compound, space group, system, method, E_f (close antisite pair) [eV]
tetragonal Er5 La1 Mn4, "P4/mmm, no. 123", "(La_Er + Er_La) defect complex, charge: 0", ML-r2SCAN meta-GGA, 0.04
InPrO3, Pnma, "Pr–In antisite pair, charge: 0", ML-r2SCAN meta-GGA, 1.70
Cu3Bi, Cmcm, "Cu and Bi on each other's sites, charge: 0", ML-r2SCAN meta-GGA, 1.33
tetragonal Ag1 Mg4, "I4/mmm, no. 139", "(Ag_Mg + Mg_Ag) defect complex, charge: 0", ML-r2SCAN meta-GGA, 0.24
MnRu3, P-6m2, "Mn and Ru on each other's sites, charge: 0", ML-r2SCAN meta-GGA, -0.09
monoclinic Ca2 P3 Zn2, "C2/m, no. 12", "(Ca_P + P_Ca) defect complex, charge: 0", ML-r2SCAN+rVV10, 4.30
NiRhSe4, P2/m, "Ni and Se on each other's sites, charge: 0", ML-r2SCAN+rVV10, 2.02
monoclinic Hf1 Mn2 O9 Si2, "Cm, no. 8", "(Mn_Si + Si_Mn) defect complex, charge: 0", ML-r2SCAN meta-GGA, 2.02
MgZr3Os2, P-6c2, "Os and Mg on each other's sites, charge: 0", ML-r2SCAN meta-GGA, 2.14
Sc7Fe8Si13, Immm, "Si and Sc on each other's sites, charge: 0", ML-r2SCAN meta-GGA, 2.46
hexagonal Be1 Te1, "P6_3mc, no. 186", "(Te_Be + Be_Te) defect complex, charge: 0", ML-r2SCAN meta-GGA, 7.50
cubic As7 Sb1 Sr8, "F-43m, no. 216", "(As_Sb + Sb_As) defect complex, charge: 0", ML-r2SCAN meta-GGA, 0.16
cubic O7 Ru2 Zn2, "Fd-3m, no. 227", "(Zn_Ru + Ru_Zn) defect complex, charge: 0", ML-r2SCAN meta-GGA, 1.31
Sc7Pd14Au5, F-43m, "Pd and Sc on each other's sites, charge: 0", ML-r2SCAN meta-GGA, 1.28
rhombohedral Pt3 Te4, "R-3m, no. 166", "(Pt_Te + Te_Pt) defect complex, charge: 0", ML-r2SCAN+rVV10, 2.49
tetragonal Be1 Cd3 S4, "I-42m, no. 121", "(Be_Cd + Cd_Be) defect complex, charge: 0", ML-r2SCAN+rVV10, 0.38
orthorhombic Mg4 O5 Zn1, "Cmcm, no. 63", "(Zn_Mg + Mg_Zn) defect complex, charge: 0", ML-r2SCAN meta-GGA, -0.04
tetragonal As4 Cd2 Si1 Sn1, "I-4, no. 82", "(Si_Sn + Sn_Si) defect complex, charge: 0", ML-r2SCAN+rVV10, 0.09
Ti2Ni, I4/mmm, "Ni and Ti on each other's sites, charge: 0", ML-r2SCAN meta-GGA, 1.62
TiCuSn, P63mc, "Cu and Ti on each other's sites, charge: 0", ML-r2SCAN meta-GGA, 1.30
orthorhombic As2 Ge1 Sr2, "Pmc2_1, no. 26", "(Sr_Ge + Ge_Sr) defect complex, charge: 0", ML-r2SCAN meta-GGA, 2.64
trigonal O8 Sr1 Ti1 V2, "P-3m1, no. 164", "one titanium and one vanadium atom with their lattice sites swapped, charge: 0", ML-r2SCAN meta-GGA, 1.74
orthorhombic Cd1 S2 Te3 Zn4, "Pmn2_1, no. 31", "(Zn_S + S_Zn) defect complex, charge: 0", ML-r2SCAN+rVV10, 3.93
cubic N1 Sc1 Ti1, "F-43m, no. 216", "(Ti_Sc + Sc_Ti) defect complex, charge: 0", ML-r2SCAN meta-GGA, 0.19
orthorhombic O7 Pa2 Ra2, "Cmcm, no. 63", "(Ra_Pa + Pa_Ra) defect complex, charge: 0", ML-r2SCAN meta-GGA, 3.41
monoclinic Mg1 Ni1 O7 P2, "P2_1/c, no. 14", "(Ni_Mg + Mg_Ni) defect complex, charge: 0", ML-r2SCAN+U, 0.35
rhombohedral Ga2 S3 Sn2 Te2, "R3, no. 146", "(Sn_Te + Te_Sn) defect complex, charge: 0", ML-r2SCAN+rVV10, 1.80
LiNbFeAl, F-43m, "Fe and Li on each other's sites, charge: 0", ML-r2SCAN meta-GGA, 0.73
hexagonal Ga1 Zr2, "P6_3/mmc, no. 194", "(Ga_Zr + Zr_Ga) defect complex, charge: 0", ML-r2SCAN meta-GGA, 1.84
tetragonal Cu1 Si2, "P4/mmm, no. 123", "(Cu_Si + Si_Cu) defect complex, charge: 0", ML-r2SCAN meta-GGA, 0.86
tetragonal In2 N1 Sc4, "I4_1/amd, no. 141", "(Sc_In + In_Sc) defect complex, charge: 0", ML-r2SCAN meta-GGA, 3.36
orthorhombic La1 Pt4 Zn1, "Cmmm, no. 65", "(La_Zn + Zn_La) defect complex, charge: 0", ML-r2SCAN meta-GGA, 2.92